Surrogate-model predictions for known or invented materials (not first-principles results).

Calculations on Hf2NbCo2 (Immm) with ML-r²SCAN yield a formation energy of -0.16 eV/atom.
Calculations on AsNdOPd (P4/nmm, tetragonal) with ML-r²SCAN yield a formation energy of -1.97 eV/atom.
With ML-r²SCAN, we obtain for cadmium gold selenide (CdAuSe$_2$) (P$\bar{1}$, triclinic) a formation energy of -0.34 eV/atom.
Calculations on indium ruthenium oxide (In$_2$RuO$_5$) (P$\bar{3}$c1, trigonal) with ML-r2SCAN+rVV10 yield a formation energy of -1.52 eV/atom.
With ML-r²SCAN, we obtain for Cu$_2$RbS$_{18}$Sb$_2$Sc$_3$Tm$_6$ (Pmn2$_1$, orthorhombic) a formation energy of -1.80 eV/atom.
Calculations on As$_2$BiCs$_4$GaK (P1, triclinic) with ML-r²SCAN yield a formation energy of -0.55 eV/atom.
Calculations on Ni3Au2Al2 (R-3m) with ML-r²SCAN yield a formation energy of -0.37 eV/atom.
Calculations on AsO$_8$S$_2$Tl (R$\bar{3}$, rhombohedral) with ML-r²SCAN yield a formation energy of -1.30 eV/atom.
Calculations on In3Hg4 (Cmcm) with ML-r²SCAN yield a formation energy of 0.03 eV/atom.
With ML-PBEsol, we obtain for yttrium titanium actinium oxide (YTiAcO) (P4/nmm, tetragonal) a formation energy of -1.32 eV/atom.
Calculations on PbAlF5 (R-3) with ML-r²SCAN yield a formation energy of -3.33 eV/atom.
With ML-r²SCAN, we obtain for Au$_3$Co$_3$Cu$_2$Mo$_2$Rh$_{10}$ (P4/mmm, tetragonal) a formation energy of -0.03 eV/atom.